A fitted model's guesses for real and hypothetical materials (not first-principles results)

compound & space group & system & method & remark & result \\
\hline
Ti$_{2}$Se(100) on a MoSi$_{2}$(001) substrate & - & - & ML-r2SCAN+rVV10 & this method failed a lab check & work of separation 3.15 J/m² \\
tetragonal B$_{4}$C$_{3}$Cu$_{4}$Y$_{3}$ & I4/mmm & - & ML-r²SCAN & - & phonon-limited resistivity at 300 K 26.6 μΩ cm \\
amorphous SiO$_{2}$/HfO$_{2}$ gate stack with 75% Lu–25% W oxide dipole layer & - & - & ML-r²SCAN & a learned potential made the glass; this method failed a lab check; the HfO2 is largely crystalline & threshold shift -0.121 V \\
PbZr$_{x}$Ti$_{1-x}$O$_{3}$ (x = 0.75)/SrZr$_{x}$Hf$_{1-x}$O$_{3}$ (x = 0.25) heterojunction on a (001) Ba$_{0.5}$Pb$_{0.5}$TiO$_{3}$ substrate & - & - & an ML model of a dielectric-dependent hybrid with spin–orbit coupling & this method failed a lab check & hole barrier from the first layer into the second 1.37 eV \\
Y4Al7In24Ir & Pmmm & - & ML-r²SCAN & - & plasma frequency 4.13 eV \\
K3Lu(AsO4)2 & P-3m1 & - & ML-r²SCAN & - & mean electron effective mass 0.48 m_e \\
orthorhombic C$_{2}$CoSc & C222 & - & ML-r²SCAN & - & shear modulus 101 GPa \\
monoclinic Cu$_{2}$S$_{2}$Se$_{2}$SnZn & C2 & Se vacancy, in the growth environment that most promotes this defect & ML-r2SCAN with HSE06 band edges & further charges may be stable & formation energy with Fermi level in mid gap 1.19 eV \\
amorphous Ga9As7Se79S5 & - & - & an ML model of a learned potential & - & density 4.14 g/cm³ \\
In$_{0.5}$Al$_{0.3125}$Ga$_{0.1875}$As/In$_{x}$Ga$_{1-x}$P (x = 0.6875) heterojunction on a (001) In$_{0.5}$Al$_{0.5}$As substrate & - & - & ML-HSE06 with spin–orbit coupling & this method failed a lab check & electron barrier from the first layer into the second 0.07 eV \\
amorphous Sb26Ga12In10S52 & - & - & ML-r2SCAN+rVV10 & a learned potential made the glass & formation energy -0.39 eV/atom \\
monoclinic Ga$_{4}$Se$_{7}$Si & Pc & - & ML-r2SCAN and r2SCAN+rVV10 & - & static dielectric constant 10.1 \\